Estimates for ideal, clean interfaces

R-3m Tl2O(0001)/R-3m B6As(01-12) was studied in ML-predicted r2SCAN+rVV10, where its work of separation (WoS) equals 0.78 J m⁻².